Properties predicted by machine learning for materials that may not exist:

MgY3Sr2 (#65)
functional: ML-r2SCAN meta-GGA
σ_abs/V for a small spherical nanoparticle in water at λ = 400–700 nm: 33 μm²/μm³

SrBa9Ga2 (I41/amd)
functional: ML-r2SCAN meta-GGA
σ_abs/V for a small spherical nanoparticle in water at λ = 400–700 nm: 41 μm²/μm³

Sr2ZnSi2 (Cmmm)
functional: ML-r2SCAN meta-GGA
σ_abs/V for a small spherical nanoparticle in water at λ = 400–700 nm: 15 μm²/μm³

GaVMn2 (#225)
functional: ML-r2SCAN meta-GGA
σ_abs/V for a small spherical nanoparticle in water at λ = 400–700 nm: 12 μm²/μm³

PdYb (#62)
functional: ML-r2SCAN meta-GGA
σ_abs/V for a small spherical nanoparticle in water at λ = 400–700 nm: 23 μm²/μm³

ordered Hf2Al0.75Ga0.25V (#35)
functional: ML-r2SCAN meta-GGA
σ_abs/V for a small spherical nanoparticle in water at λ = 400–700 nm: 13 μm²/μm³

Sn3Ni2Ca3 (#63)
functional: ML-r2SCAN meta-GGA
σ_abs/V for a small spherical nanoparticle in water at λ = 400–700 nm: 21 μm²/μm³

PbPd2Ag3ScSr2 (#71)
functional: ML-r2SCAN meta-GGA
σ_abs/V for a small spherical nanoparticle in water at λ = 400–700 nm: 24 μm²/μm³